Estimates, from a fitted model

# ML-estimated polycrystalline Young's modulus [GPa]; ML-estimated formation enthalpy [eV/atom]; ML-estimated average volume per atom [Å³]
Ga2V 185 -0.21 15.3
Nb2PdSe6 54 -0.75 21
B0.0088VC0.8672 423 -0.59 9.6
B8Ta7Pd3 421 -0.71 11.5
Co6Cu16Ge7 158 -0.07 12.3
PtZrMoC3 309 -0.37 11.5
P6/mmm Hf0.03Ta0.97B2 546 -0.68 8.9
Ti0.65Ta0.11Mo0.216W0.024C 486 -0.79 10.4
CaSm2Fe2O7 191 -2.9 12.1
Ga0.64Si0.16Pt6.32W0.88 211 -0.25 14.9
Nb0.6V0.4C 487 -0.64 10.3
HfNbNiZrTaC5 372 -0.69 11.3
TiRuSb 133 -0.54 18.8
Mn0.45Co0.55NiGe 165 -0.30 12.6
CeMn3 100 -0.16 17.2
Hf0.4Nb0.6B2 541 -0.9 9.2